Estimated by a model fitted to DFT

formula  theory  remark  work of separation [J/m²]
Mo2N (001) on a ThRh3 (111) substrate  ML-predicted r2SCAN+rVV10  -  3.27
MgO (100) on a TbN (100) substrate  ML-predicted r2SCAN+rVV10  -  0.59
TaRu (110) on a Ni3P (100) substrate  ML-predicted r2SCAN+rVV10  -  4.6
LaCd (100) on a BaTe3 (001) substrate  ML-predicted r2SCAN+rVV10  this method failed a lab check: work of separation  2.6